Machine-learning estimates, not calculations

According to surrogate r2SCAN+rVV10, Pm-3m ScPt(111) on P212121 BeO2H2(011) (remark: this method failed a lab check: work of separation) has a work of separation per unit area of 0.98 J m⁻².
At the surrogate r2SCAN+rVV10 level, Cu(001) on Re-ended ReB2(0001) (rhenium diboride structure) (remark: this method has passed no lab check, and failed one on pairs that react) shows an interface separation energy of 4.4 J m⁻².
According to surrogate r2SCAN+rVV10, Pm-3m ZrRh3(111) on C2/m NbTe2(10-1) has a work of separation per unit area of 1.83 J m⁻².
At the surrogate r2SCAN+rVV10 level, Au(111) in contact with Sr-ended SrZrO3(010) (orthorhombic perovskite structure) (remark: this method failed a lab check: a work of adhesion's change between two substrates) shows an interface separation energy of 0.86 J m⁻².
At the surrogate r2SCAN+rVV10 level, a Fe(110) [Im-3m]/Pb3O4(100) [Pbam] stack (remark: this method failed a lab check: work of separation) shows a work of separation per unit area of 2.98 J m⁻².
At the surrogate r2SCAN+rVV10 level, an YB2(11-20) [P6/mmm]/SrPd2(110) [Fd-3m] stack shows a work of separation per unit area of 2.72 J m⁻².
At the surrogate r2SCAN+rVV10 level, a TiRu(111) [Pm-3m]/TiN(100) [Fm-3m] stack shows a work of separation per unit area of 2.64 J m⁻².
According to surrogate r2SCAN+rVV10, a ZrSi2(010) [Cmcm]/RbAlF4(001) [P4/mbm] stack (remark: this method failed a lab check: work of separation) has a work of separation per unit area of 0.25 J m⁻².